formula	space group	case	functional	remark	result
DySI	R-3m	-	ML-r2SCAN+rVV10	-	bulk modulus 24 GPa
non-crystalline As4Te10Se86 (at.%)	-	-	ML-r2SCAN+rVV10	a learned potential made the glass	formation energy 0.1 eV/atom
amorphous As21Si23S56	-	-	an ML model of a learned potential	-	density 2.2 g/cm³
orthorhombic Co6 Ge10 Sr1 Y3	Ibam	-	ML-r2SCAN	-	formation energy -0.5 eV per atom
(100) monoclinic Be1 Mg1 Na2 P8 Zn3 surface	P21/m	-	ML-r2SCAN	-	ionization energy 3.6 eV
β-Al1.5In0.5O3–β-Al1.5Ga0.5O3 heterointerface, (−201) orientation, at the in-plane lattice constant of β-Ga2O3	-	-	an ML model of a dielectric-dependent hybrid+SOC	this method failed a lab check	hole barrier from the first layer into the second 0.3 eV
non-crystalline N55Te45 (at.%)	-	-	ML-r2SCAN	a learned potential made the glass	density 5.0 g/cm³
orthorhombic Ga1 Li1 Rb2 Sb2	Ibam	Ca_Rb	ML-r2SCAN with HSE06 band edges	further charges may be stable	transition level above valence band (+1/0) 1.0 eV
tetragonal Ga2 Te4 Zn1	I-4	Gd_Zn, under the most favorable growth conditions for the defect	ML-r2SCAN+rVV10 with HSE06 band edges	further charges may be stable	formation energy with Fermi level in mid gap 1.7 eV
(001) tetragonal Ba3 S5 Zr1 surface	P4/mmm	from the bulk band edges	ML-HSE06	-	ionization energy 4.6 eV
CaSiSeO6	P312	-	ML-r2SCAN	without LO-TO splitting	highest zone-center phonon 791 cm⁻¹
rhombohedral As1 Cd1 Tl1	R-3m	-	ML-r2SCAN	-	formation energy -0.1 eV per atom
monoclinic Li1 Mo1 O4 Tl1	Cm	-	ML-r2SCAN	-	predicted band gap 4.1 eV
monoclinic ordered Cs6Cd0.25Hg0.75Se4	C2/m	-	ML-r2SCAN+rVV10	without LO-TO splitting	highest zone-center phonon 190 cm⁻¹
tetragonal Ga1 Ir2 Mn1 Zn6	I4/mmm	-	ML-r2SCAN, quasi-harmonic to first order	-	mean linear thermal expansion at 300 K by r2SCAN 13 10⁻⁶/K
non-crystalline Ge17As50S33 (at.%)	-	-	ML-r2SCAN+rVV10	a learned potential made the glass	density 3.9 g/cm³